Crystal	Symmetry	Functional	me* (∥ ab) [mₑ]
Mg5P3O12F	P63/m, hexagonal	ML-r²SCAN	0.50
VHfF6	P-31m, trigonal	ML-r2SCAN+U+rVV10	2.53
Zn2CO4	I-42d, tetragonal	ML-r²SCAN	0.48
HfLi8O6	R-3, rhombohedral	ML-r²SCAN	2.34
ReAc2O5	I4/m, tetragonal	ML-r²SCAN	9.6
LiBr	P63/mmc, hexagonal	ML-r2SCAN+rVV10	0.37
WMg2CaO6	R3, rhombohedral	ML-r²SCAN	4.6
K3Fr12Cl10F5	R3, rhombohedral	ML-r²SCAN	0.45
Ca3PbNp2O9	P-3m1	ML-r²SCAN	9.5
Y3ScC3	P63/mmc, hexagonal	ML-r²SCAN	0.47
BiAgY2O6	R3, rhombohedral	ML-r²SCAN	0.59
GaTa3Br6Cl	P3m1, trigonal	ML-r2SCAN+rVV10	5.3